Estimated by a model fitted to DFT

Fddd TiSi2(010) on P63mc CdSe(10-10) by ML-r2SCAN+rVV10 (remark: this method failed a lab check: work of separation) → work of separation 1 J/m²
cubic ThO$_2$(111) with a trigonal Ti$_3$O(0001) overlayer by ML-r2SCAN+rVV10 (remark: this method failed a lab check: work of separation) → work of separation 2.1 J/m²
tetragonal Hf$_2$Si(101) with a hexagonal FeSn(20$\bar{2}$1) overlayer by ML-r2SCAN+rVV10 → work of separation 3 J/m²
RbLaS2(10-14) on top of magnesium tetraboride (101) by ML-r2SCAN+rVV10 → work of separation 1.3 J/m²
hexagonal Nb$_3$S$_4$(10$\bar{1}$0) with a D8m W$_5$Si$_3$(110) overlayer by ML-r2SCAN+rVV10 → work of separation 2.1 J/m²
cubic YZn(110) with a fcc Cu(111) overlayer by ML-r2SCAN+rVV10 → work of separation 2.9 J/m²
trigonal CaMg$_2$Bi$_2$(0001) with a fcc Cu(100) overlayer by ML-r2SCAN+rVV10 (remark: this method failed a lab check: work of separation) → work of separation 1.5 J/m²
cubic AlP(110) with a tetragonal VNi$_3$(112) overlayer by ML-r2SCAN+rVV10 (remark: this method failed a lab check: work of separation) → work of separation 2.7 J/m²
cubic GaAs(111)A with a C11b TaNi$_2$(110) overlayer by ML-r2SCAN+rVV10 (remark: this method failed a lab check: work of separation) → work of separation 2.8 J/m²
film of Al(001) on Al-terminated Ti$_2$AlN(0001) (211 MAX type) by ML-r2SCAN+rVV10 (remark: this method has passed no lab check, and failed one on pairs that react) → work of separation 2.3 J/m²
tetragonal Sr$_2$TiO$_4$(110) with an orthorhombic ZrSi(010) overlayer by ML-r2SCAN+rVV10 (remark: this method failed a lab check: work of separation) → work of separation 1 J/m²
orthorhombic Zr$_3$AlN(010) with a B2 YbIn(111) overlayer by ML-r2SCAN+rVV10 → work of separation 2.9 J/m²